Estimated by a model fitted to DFT

1. La10Si8O3(10-10) on a ZnF2(101) substrate: ML-predicted r2SCAN+rVV10 (remark: this method failed a lab check: work of separation) work of separation (WoS) 1.39 J m-2
2. RuAl(110) on an AgInO2(01-12) substrate: ML-predicted r2SCAN+rVV10 (remark: this method failed a lab check: work of separation) work of separation (WoS) 2.04 J m-2
3. In(001) on a WP2(111) substrate: ML-predicted r2SCAN+rVV10 work of separation (WoS) 1.66 J m-2
4. Ir(100) on a BiOCl(001) substrate: ML-predicted r2SCAN+rVV10 (remark: this method failed a lab check: work of separation) work of separation (WoS) 0.88 J m-2